Machine-learning estimates, not calculations

Calculations on interstitial Li next to interstitial Na in α-quartz SiO2 (P3221) with ML-estimated HSE yield a binding energy of the complex (neutral defects, > 0 is attractive) of 3.48 eV.
With ML-HSE, we obtain for the Cr_i-Mg_Si associate in c-silicon a binding energy of the complex (Mg_Si[0] + Cr_i[1+] → (Mg_Si–Cr_i)[1+], > 0 is attractive) of 1.57 eV.
Calculations on the Y_Zr-Cd_Zr associate in m-zirconia with estimated HSE yield a binding energy of the complex (neutral defects, > 0 is attractive) of 0.88 eV.
Calculations on the N_i-I_O associate in baddeleyite-type hafnium oxide with ML-HSE yield a binding energy of the complex (I_O[1+] + N_i[1+] → (I_O–N_i)[2+], > 0 is attractive) of 0.32 eV.
Calculations on the Co_i-P_Zr associate in ordered Hf0.5Zr0.5O2 (Pc) (an ordered alloy) with ML-HSE yield a binding energy of the complex (P_Zr[1+] + Co_i[1+] → (P_Zr–Co_i)[2+], > 0 is attractive) of 0.78 eV.
Calculations on the Be_Si-B_Si associate in 3C-silicon carbide with ML-HSE yield a binding energy of the complex (B_Si[1−] + Be_Si[1−] → (B_Si–Be_Si)[2−], > 0 is attractive) of -0.21 eV.